# Values estimated by a neural network for real and hypothetical materials (not simulated directly)

When the (11-1) surface of Y4Ga2O9 (space group P21/c) is calculated with an ML model of the study of adsorption in HSE06 (starting from r2SCAN's structures), the HSE06 ΔE_ads(F) is -0.03 eV.
We ran ML-RPBE on the (111) surface of TaSn2Pt (space group P4/mmm) and found that its adsorption energy of atomic hydrogen at the GGA-RPBE level is -0.25 eV.
When the (100) surface of Al4Au3Ga (space group I4/mmm) is calculated with ML-r2SCAN meta-GGA, the E_ads of H2O (r2SCAN) is -0.63 eV.
When the WV3(110) surface (space group #225) is calculated with ML-r2SCAN meta-GGA, the E_ads of NH3 (r2SCAN) is -1.18 eV.
When the (211) surface of FeCuZn (space group Pbcm) is calculated with ML-RPBE, the adsorption energy of atomic oxygen at the GGA-RPBE level is -0.28 eV.
We ran ML-r2SCAN meta-GGA on the (001) surface of Ac4InTe5 (space group I4/mmm) and found that its E_ads of CO (r2SCAN) is -0.59 eV.
We ran ML-r2SCAN meta-GGA on the LaMg2Ga3(10-10) surface (space group #191) and found that its E_ads of CH3 (r2SCAN) is 0.32 eV.
When the SrCaCuSi(11-20) surface (space group #160) is calculated with an ML model of the study of adsorption in HSE06 (starting from r2SCAN+rVV10's structures), the ΔE_ads(CO) at the HSE06 level is -1.30 eV.
When the ordered ScSb0.5P0.5(10-11) surface (space group #166) is calculated with ML-r2SCAN meta-GGA, the E_ads of CH3 (r2SCAN) is 0.35 eV.
We ran ML-r2SCAN meta-GGA on the La5Bi4Se(010) surface (space group #71) and found that its E_ads of NH2 (r2SCAN) is -0.88 eV.
We ran ML-RPBE on the YNiGeSi(010) surface (space group #63) and found that its adsorption energy of atomic hydrogen at the GGA-RPBE level is -0.16 eV.
We ran ML-r2SCAN meta-GGA on the SrTaV2(100) surface (space group #14) and found that its r²SCAN adsorption energy of H is -0.70 eV.
We ran an ML model of the study of adsorption in HSE06 (starting from r2SCAN's structures) on the BaGa3AgAs2Se3(100) surface (space group #12) and found that its HSE06 ΔE_ads(H) is 0.43 eV.
We ran ML-r2SCAN meta-GGA on the SrLa2SbN(001) surface (space group #123) and found that its r²SCAN adsorption energy of F is -3.18 eV.
When the AgGe(013) surface (space group #62) is calculated with ML-RPBE, the adsorption energy of atomic hydrogen at the GGA-RPBE level is 0.29 eV.
When the YIr12Cu6O14Se6(001) surface (space group #99) is calculated with ML-RPBE, the adsorption energy of CO calculated with the RPBE functional is -1.04 eV.